Machine-learning estimates, not calculations

When cobalt disilicide (110) [Fm-3m] covered by ZrMo2(100) [Fd-3m] is calculated with ML-predicted r2SCAN+rVV10, the work of interfacial separation is 4.59 J/m².
We ran ML-predicted r2SCAN+rVV10 on NbIr(110) [P4/mmm] covered by Ru7B3(10-10) [P6_3mc] and found that its work of interfacial separation is 5.26 J/m².
When Pm-3m PdCu3(100) on I4/mmm NbGa3(001) is calculated with ML-predicted r2SCAN+rVV10, the work of interfacial separation is 4.08 J/m².
When copper indium diselenide (110) [I-42d] covered by tantalum(110) [Im-3m] is calculated with ML-predicted r2SCAN+rVV10 (remark: this method failed a lab check: work of separation), the work of interfacial separation is 2.69 J/m².
We ran ML-predicted r2SCAN+rVV10 on SrAgP(10-12) [P6_3/mmc] covered by germanium telluride (111) [Fm-3m] and found that its work of interfacial separation is 0.94 J/m².
When RuAl(110) on YVO4(110) (zircon structure) is calculated with ML-predicted r2SCAN+rVV10 (remark: this method failed a lab check: a work of adhesion's change between two substrates), the work of separation (WoS) is 1.06 J/m².
We ran ML-predicted r2SCAN+rVV10 on yttrium tetraboride (100) [P4/mbm] covered by Pt2Ge3(001) [Pnma] and found that its work of interfacial separation is 2.42 J/m².
We ran ML-predicted r2SCAN+rVV10 on P63/mmc Lu(0001) on Cmcm TiSi2(021) and found that its work of interfacial separation is 3.33 J/m².
We ran ML-predicted r2SCAN+rVV10 on P63/mmc Ti2AlN(0001) on Cmcm ZrSi(010) and found that its work of interfacial separation is 4.56 J/m².
When strontium(001) deposited on Zr-terminated calcium zirconate (010) is calculated with ML-predicted r2SCAN+rVV10 (remark: this method failed a lab check: a work of adhesion's change between two substrates), the work of separation (WoS) is 1.23 J/m².
When NbAu2(10-10) [P6/mmm] covered by yttrium monosilicide (010) [Cmcm] is calculated with ML-predicted r2SCAN+rVV10, the work of interfacial separation is 2.78 J/m².
We ran ML-predicted r2SCAN+rVV10 on magnesium bromide (0001) [P-3m1] covered by BaAu2P4(011) [Fddd] and found that its work of interfacial separation is 0.22 J/m².
When HoMg(100) [Pm-3m] covered by yttrium phosphide (100) [Fm-3m] is calculated with ML-predicted r2SCAN+rVV10, the work of interfacial separation is 1.63 J/m².
We ran ML-predicted r2SCAN+rVV10 on nickel(100) [Fm-3m] covered by ScPt(111) [Pm-3m] and found that its work of interfacial separation is 3.74 J/m².
When lead titanate (110) [Pm-3m] covered by silver iodide (100) [F-43m] is calculated with ML-predicted r2SCAN+rVV10, the work of interfacial separation is 0.37 J/m².
When lanthanum rhodate (001) [Pnma] covered by calcium stannate (001) [Pnma] is calculated with ML-predicted r2SCAN+rVV10, the work of interfacial separation is 3.27 J/m².
When chromium dioxide (101) [P4_2/mnm] covered by BaPd(010) [Cmcm] is calculated with ML-predicted r2SCAN+rVV10, the work of interfacial separation is 2.28 J/m².
When P63/mcm Hf5Al3N(10-10) on Fd-3m ZrMo2(100) is calculated with ML-predicted r2SCAN+rVV10, the work of interfacial separation is 3.95 J/m².
We ran ML-predicted r2SCAN+rVV10 on LiRhO2(10-14) [R-3m] covered by beryllium(0001) [P6_3/mmc] (remark: this method failed a lab check: work of separation) and found that its work of interfacial separation is 2.56 J/m².
We ran ML-predicted r2SCAN+rVV10 on Pm-3m HoMg(110) on Fm-3m BaF2(111) (remark: this method failed a lab check: work of separation) and found that its work of interfacial separation is 0.73 J/m².
When tungsten carbide (10-11) [P-6m2] covered by titanium diantimonide (110) [I4/mcm] is calculated with ML-predicted r2SCAN+rVV10, the work of interfacial separation is 3.14 J/m².
When aluminum antimonide (100) [F-43m] covered by lead sulfide (100) [Fm-3m] is calculated with ML-predicted r2SCAN+rVV10, the work of interfacial separation is 0.83 J/m².
When P6/mmm TiB2(10-11) on I4/mmm MoSi2(101) is calculated with ML-predicted r2SCAN+rVV10, the work of interfacial separation is 3.17 J/m².
We ran ML-predicted r2SCAN+rVV10 on BaMg2Bi2(0001) [P-3m1] covered by CuAu(110) [P4/mmm] (remark: this method failed a lab check: work of separation) and found that its work of interfacial separation is 1.5 J/m².
We ran ML-predicted r2SCAN+rVV10 on platinum(100) [Fm-3m] covered by ZrRh3(111) [Pm-3m] and found that its work of interfacial separation is 4.76 J/m².
When iridium(111) deposited on barium sulfate (100) is calculated with ML-predicted r2SCAN+rVV10 (remark: this method failed a lab check: a work of adhesion's change between two substrates), the work of separation (WoS) is 0.57 J/m².
We ran ML-predicted r2SCAN+rVV10 on BaMoO3(100) [Pm-3m] covered by LaRh(111) [Cmcm] and found that its work of interfacial separation is 2.73 J/m².
We ran ML-predicted r2SCAN+rVV10 on Pmmn CuTe(001) on F-43m NbRuSb(100) (remark: this method failed a lab check: work of separation) and found that its work of interfacial separation is 1.09 J/m².